Machine-learning estimates, not calculations

We ran estimated HSE on a N–Cl defect pair (N_O–Cl_O) in alpha-quartz GeO₂ (remark: shallow levels aren't counted) and found that its (+/2+) charge transition level above the VBM is 0.74 eV.
We ran surrogate r²SCAN on W migration by the interstitial mechanism in Y2O3 in Ia-3 (bixbyite, charge 0) and found that its migration barrier is 1.7 eV.
We ran ML-predicted HSE on Fe on La's site next to interstitial O in hexagonal La2O3 in P-3m1 and found that its association energy (energy released on pairing) for (Fe_La–Oᵢ)′′′ from Fe_La′ + Oᵢ′′ is 0.37 eV.
When an aluminum divacancy (V_Al–V_Al) in wurtzite AlN in P6₃mc, No. 186 is calculated with ML-predicted HSE, the association energy (energy released on pairing) for (V_Al–V_Al)′′′′′ from V_Al′′′ + V_Al′′ is -1.85 eV.